Estimates, from a fitted model

# ML-estimated dielectric constant; ML-estimated average volume per atom [Å³ per atom]
GeSbO3 is 11.6 15.78
Na4Lu2Ti4O13 is 36.9 12.29
K3LaAl3N7O21 is 5.4 13.33
FeZrTaO6 is 32.2 11.54
Nb3Bi7O18 is 68 14.43
TeCl is 13.0 31.0
SmTiPO6 [#62] is 18.4 12.25
La2CaZn1.75Mn0.25O6.03 is 26.9 13.46
Ca2Sr0.9Zn0.1WO6 is 18.8 13.24
H4PbCd3BrN3O3 is 12.5 13.91
PTiAlO6 is 9.7 11.75
La2Zr2Se2O5 is 23.6 18.05
Ca4Ta2O9 is 15.0 12.99
Y2O2Se0.95S0.05 is 13.1 17.15
Zn2C3O8 is 8.1 10.03
Gd2Mn2O7 is 18.4 11.33